monoclinic Zn2TeS (Cm), fluorine substituting for sulfur (FS), in the growth environment that most promotes this defect by ML-r2SCAN with HSE06 band edges (remark: further charges may be stable) -> defect formation energy with E_F halfway between the VBM and CBM 1.29 eV